# Estimates from a network trained on simulations for possibly hypothetical materials (not simulated directly)

compound  symmetry  case  method  remark  result
Sc5TeZn2  No. 140  -  ML-r²SCAN+rVV10  -  G-modulus 41.9 GPa
amorphous N63P14Ta10Cu13  -  -  ML-r²SCAN  a learned potential made the glass; the modulus is about 15% above a fully relaxed glass's  E-modulus 109 GPa
In4MgSe2SrTe6  No. 46  -  ML-r²SCAN+rVV10  -  electron effective mass m* 0.258 m₀
Ag2CdS2Se2Sn  No. 42  nitrogen at the selenium position  ML-r²SCAN+rVV10 with HSE06 band edges  further charges may be stable  (0/−1) CTL above the VBM 0.45 eV
amorphous Si0.94Sr0.06O1.459N0.32  -  -  ML-HSE06  a learned potential made the glass  predicted band gap (tail states included) 4.70 eV
amorphous Zr57Co35As8  -  -  ML-r²SCAN  a learned potential made the glass; the modulus is about 15% above a fully relaxed glass's  E-modulus 91 GPa
AgAl2CuO4  No. 187  -  ML-r²SCAN+rVV10  -  electron effective mass m* 0.73 m₀
C14H17N3O4  P-1  -  ML-r²SCAN+rVV10  -  bulk modulus B_0 14.3 GPa
Au3Pd2Pt15Rh28V7  No. 12  -  ML-r²SCAN  -  predicted energy gap 0.00 eV
bilayer CdAlCl4  -  -  ML-r²SCAN+rVV10  this method failed a lab check  W_sep 0.165 J/m²
β-Al1.25In0.5Ga0.25O3/β-AlIn0.25Ga0.75O3 on β-Ga2O3(010)  -  -  an ML model of a dielectric-dependent hybrid + spin-orbit coupling  this method failed a lab check  conduction band offset E_c(second layer) − E_c(first layer) 0.23 eV
amorphous Zr62Mo38 oxide  -  -  ML-r²SCAN+rVV10  a learned potential made the glass  E-modulus 91 GPa
NbRuSb  F-43m  Ba on Sb's site, in the growth that favours it most  ML-r²SCAN with HSE06 band edges  further charges may be stable  formation energy ΔE_f with the Fermi level at the center of the bandgap 4.92 eV
InSe monolayer supported on Cu(111)  -  -  ML-r²SCAN+rVV10  -  unrelaxed separation energy per unit area 0.76 J/m²
CdPb2S3  No. 87  -  ML-r²SCAN+rVV10  -  ΔE_f -0.64 eV atom⁻¹
CaMn3O8Ti  No. 12  -  ML-HSE06  -  predicted energy gap 2.57 eV
amorphous Ta47Ga46La7 oxide  -  -  ML-r²SCAN with HSE06's shift  a learned potential made the glass; this method failed a lab check  predicted optical band gap (Tauc) 4.91 eV
Mn2AlSi  P4/mmm  (001) surface  ML-r²SCAN  -  γ_surf 1.91 J/m²
La36W5O66(SO6)  P-1  -  ML-r²SCAN  -  ΔE_f -3.48 eV atom⁻¹
amorphous 35.9Al2O3–42.3HfO2–16.9SrO–4.9Y2O3 (mol%)  -  -  ML-r²SCAN+rVV10  a learned potential made the glass  E-modulus 124 GPa
amorphous Si0.85Y0.1Al0.05O0.983N0.628  -  -  ML-HSE06  a learned potential made the glass  predicted band gap (tail states included) 4.50 eV
Cs30MoS8SbSe40  No. 1  -  ML-r²SCAN+rVV10  -  G-modulus 5.6 GPa
P63mc MoN(11-20) on R-3m BaSiF6(11-20)  -  -  ML-r²SCAN+rVV10  this method failed a lab check  ideal work of separation 0.65 J/m²
monolayer MoSe2 on Nb2CS2  -  -  ML-r²SCAN+rVV10  -  unrelaxed separation energy per unit area 0.37 J/m²
Ga2S3  No. 9  T = 300 K  ML-r²SCAN  -  phonon thermal conductivity of the isotopically pure crystal 8.4 W/mK
InGa2Te3  C2/m  N on Te's site  ML-r²SCAN+rVV10 with HSE06 band edges  further charges may be stable  (+1/0) CTL above the VBM 0.09 eV
In0.875Ga0.125As/In0.1875Ga0.8125As0.75Sb0.25 heterostructure grown on In0.375Al0.625As(001)  -  -  ML-HSE06 + spin-orbit coupling  this method failed a lab check  conduction band offset E_c(second layer) − E_c(first layer) 0.38 eV
Re  No. 194  dilute W solute  ML-r²SCAN  -  enthalpy of dissolution of the solute from its elemental form -0.17 eV
In6Ni7Sn6  No. 21  (031) surface plane  ML-r²SCAN  -  WF 4.38 eV
GaAs0.25Sb0.75/AlP0.375Sb0.625 on InAs(001)  -  -  ML-HSE06 + spin-orbit coupling  this method failed a lab check  conduction band offset E_c(second layer) − E_c(first layer) 0.25 eV
amorphous 87ZnO–13TiO2 (mol%)  -  -  ML-r²SCAN with HSE06's shift  a learned potential made the glass; this method failed a lab check  predicted optical band gap (Tauc) 2.80 eV
Au3Dy5Fe4Pd6Sn2  No. 129  (001) surface plane  ML-RPBE  -  RPBE-calculated adsorption energy E_ads for CO -0.74 eV